Machine-learning estimates for real and hypothetical materials (not first-principles results):

1. Ti₅SbGe₄ (010) surface (space group #71): ML-DFT-r2SCAN work function 4.39 eV
2. MgHfPt₂ (010) surface (space group #63): ML-DFT-r2SCAN work function 3.76 eV
3. SrCoZn₆ (100) surface (space group #123): ML-DFT-r2SCAN work function 3.72 eV
4. SiPdGe3 (space group I4mm), (110) surface: ML-DFT-r2SCAN work function 4.50 eV
5. Sn₁₅VTe₁₆ (310) surface (space group #229): ML-r²SCAN+rVV10 work function 4.25 eV
6. Al6Au5Bi (space group Immm), (123) surface: ML-RPBE work function 4.27 eV
7. Sc₄InS₂ (130) surface (space group #63): ML-r²SCAN+rVV10 work function 3.50 eV
8. Sr₄Ca₂GaAgAu₄ (102̄) surface (space group #6): ML-DFT-r2SCAN work function 2.69 eV
9. Ca₂GaON (111) surface (space group #129): ML-DFT-r2SCAN work function 2.72 eV
10. Mn₃Nb₅Ru₄ (221) surface (space group #12): ML-DFT-PBEsol work function 4.49 eV
11. Ti₆PtIn (210) surface (space group #200): ML-DFT-r2SCAN work function 3.91 eV
12. DyGaB₄ (041) surface (space group #55): ML-DFT-r2SCAN work function 4.02 eV